ML-r2SCAN gives CuVMoO6 (C2/m) a ΔEf of -1.95 eV/atom.
ML-r2SCAN predicts that CuZn2SbSe4 (I-42m, no. 121) has a static dielectric constant of 17.1.
ML-r2SCAN with HSE06 band edges predicts that the Nb2AlC/AlN(10-10) interface (remark: this method failed a lab check) has an electron barrier height of 2.62 eV.
ML-r2SCAN gives LaYH4 (P4/mmm) a ΔEf of -0.74 eV/atom.
ML-r2SCAN predicts that Ba7CdTe3O14 (Pnma, no. 62) has a predicted band gap of 2.93 eV.
ML-r2SCAN predicts that the Ca3Au/Ge(111) interface has an areal energy density of the interface of -0.62 J m⁻².
ML-r2SCAN predicts that Cu alloyed with Re (T = 850 K) has a Gibbs free energy of grain boundary segregation of -0.26 eV.
ML-r2SCAN+rVV10 gives potassium orthogermanate (P2_1/c, no. 14) an incompressibility of 41.7 GPa.